Formula  Symmetry  System  Method  Remark  Result
Fm-3m CaF2(111) on Fddd Ag2SO4(011)  -  -  ML-r2SCAN+rVV10  this method failed a lab check  work of separation 0.58 J m-2
cubic Ca(111) contact to hexagonal AlN(0001)A  -  -  ML-r2SCAN+rVV10 with HSE06 band edges  this method failed a lab check  n-type barrier height 2.69 eV
Sr<sub>0.5</sub>Ca<sub>0.5</sub>HfO<sub>3</sub>/KNbO<sub>3</sub> heterostructure, pseudomorphic on Ba<sub>0.5</sub>Pb<sub>0.5</sub>Hf<sub>0.5</sub>Ti<sub>0.5</sub>O<sub>3</sub>(001)  -  -  an ML model of a dielectric-dependent hybrid + spin-orbit coupling  this method failed a lab check  valence-band edge of Sr<sub>0.5</sub>Ca<sub>0.5</sub>HfO<sub>3</sub> above that of KNbO<sub>3</sub> -0.61 eV
(001)-oriented TiSn<sub>2</sub>V<sub>2</sub>S<sub>6</sub> surface  No. 12  -  ML-BEEF-vdW, on RPBE's structures  -  BEEF-vdW adsorption energy of OOH 3.80 eV
LiSrGaAl<sub>2</sub>P<sub>4</sub>  No. 2  -  ML-HSE06  -  predicted band gap 1.73 eV
In<sub>2</sub>B<sub>4</sub>Pd<sub>8</sub>Pt  No. 1  one indium and one palladium atom with their lattice sites swapped, charge: 0  ML-r²SCAN  -  total energy change on exchanging the positions of two nearby atoms 1.52 eV
amorphous Si76Zr19B5 oxynitride with 45% N  -  -  ML-r2SCAN+rVV10  a learned potential made the glass  formation energy E<sub>f</sub> -2.12 eV per atom
Si<sub>0.65625</sub>Ge<sub>0.34375</sub>/In<sub>0.5</sub>Al<sub>0.5</sub>Sb heterostructure, pseudomorphic on GaAs(001)  -  -  ML-HSE06 + spin-orbit coupling  this method failed a lab check  valence-band edge of Si<sub>0.65625</sub>Ge<sub>0.34375</sub> above that of In<sub>0.5</sub>Al<sub>0.5</sub>Sb -0.87 eV
ordered Ba<sub>0.625</sub>Sr<sub>0.375</sub>  No. 65  -  ML-r²SCAN  -  shear modulus G 5.5 GPa
MgPdBi2  Pm  (110) surface  ML-r2SCAN+rVV10  -  specific surface energy 0.62 J m-2
h-BN monolayer/ZrN(100)  -  -  ML-r2SCAN+rVV10 with HSE06 band edges  this method failed a lab check  n-type barrier height 0.72 eV
Zr<sub>3</sub>ZnNi<sub>3</sub>Pd<sub>5</sub>Rh<sub>3</sub>  No. 216  -  ML-r²SCAN  -  Drude plasma frequency 2.90 eV
Ba<sub>3</sub>Ca<sub>21</sub>Mg<sub>14</sub>Ge<sub>2</sub>As<sub>14</sub>S<sub>16</sub>  No. 160  -  ML-r²SCAN  -  shear modulus G 39.2 GPa
orthorhombic BaI<sub>2</sub>(100)/rhombohedral La<sub>4</sub>Ti<sub>3</sub>O<sub>12</sub>(0001) interface  -  -  ML-r2SCAN+rVV10 with HSE06 band edges  -  valence-band edge of BaI<sub>2</sub> above that of La<sub>4</sub>Ti<sub>3</sub>O<sub>12</sub> -0.26 eV
ZrNb<sub>6</sub>Ni<sub>6</sub>AgP<sub>4</sub>  No. 139  -  ML-r²SCAN  -  predicted band gap 0.00 eV
rhombohedral CaSnF<sub>6</sub>(11-20)/cubic Gd<sub>2</sub>Ti<sub>2</sub>O<sub>7</sub>(100) interface  -  -  ML-r2SCAN+rVV10 with HSE06 band edges  4f levels left out  valence-band edge of CaSnF<sub>6</sub> above that of Gd<sub>2</sub>Ti<sub>2</sub>O<sub>7</sub> -3.38 eV